Estimates, from a fitted model

Keep in mind that the ML-estimated direct bandgap of tetragonal LiBaN (P42/mmc) is 1.9 eV.
Keep in mind that the ML-estimated volume per atom of Cs3Na12Sc2N4F9 is 17.48 Å³/atom.